These calculated values have been blurred a little, so none is exact

Formula & Symmetry & Case & Method & 3D migration energy barrier E$_m$ [eV] \\
\hline
Al2O3 & R-3c & Ni migration by the interstitial mechanism, corundum, charge 0 & approximate r2SCAN & 1.39 \\
CaF2 & Fm-3m & Co migration by the interstitial mechanism, fluorite-type, charge +1, unpaired electrons: 2 & approximate r2SCAN & 1.62 \\
bixbyite Sc$_2$O$_3$ & Ia-3 & interstitial calcium diffusion, +2 charge state & approximate r2SCAN & 2.49 \\
bcc Nb & Im-3m & vacancy-assisted diffusion of substitutional tin on niobium sites & approximate r2SCAN & 0.38 \\